Surrogate-model predictions

Within ML-r2SCAN+rVV10, cubic Ag (110)/cubic PtAs2 (100) (remark: this method failed a lab check: work of separation) is found to have a separation work of 1.66 J/m^2.
Within ML-r2SCAN+rVV10, rhombohedral LaAlO3 (10-14)/rhombohedral Sr3P2O8 (01-12) is found to have a separation work of 1.2 J/m^2.
tetragonal NbIr (110)/cubic CaF2 (111) was studied in ML-r2SCAN+rVV10 (remark: this method failed a lab check: work of separation), where its separation work equals 0.8 J/m^2.
Within ML-r2SCAN+rVV10, cubic PaIr3 (100)/cubic YB6 (110) is found to have a separation work of 4.87 J/m^2.